Machine-learning estimates, not calculations

Task: estimate the estimated DFT-HSE06 result for a Na–Y defect pair (Na_{Hf}–Y_{Hf}) in monoclinic HfO2 in P2_1/c, #14.
Answer: binding energy for neutral pair from neutral constituents (positive = bound) 0.89 eV

Task: estimate the surrogate DFT-HSE06 result for a Mg–Be defect pair (Mg_{Si}–Be_{i}) in 4H-SiC.
Answer: binding energy for Mg_{Si}⁻ + Be_{i}²⁺ ⇌ (Mg_{Si}–Be_{i})⁺ (positive = bound) 2.32 eV

Task: estimate the ML-DFT-HSE06 result for F on O's site next to interstitial Be in alpha-Al2O3 in R-3c.
Answer: binding energy for F_{O}⁺ + Be_{i}⁰ ⇌ (F_{O}–Be_{i})⁺ (positive = bound) 0.49 eV

Task: estimate the estimated DFT-HSE06 result for a Hf–Be defect pair (Hf_{Ga}–Be_{i}) in wurtzite GaN.
Answer: binding energy for Hf_{Ga}⁺ + Be_{i}²⁺ + 2 e⁻ ⇌ (Hf_{Ga}–Be_{i})⁺ (positive = bound) -0.18 eV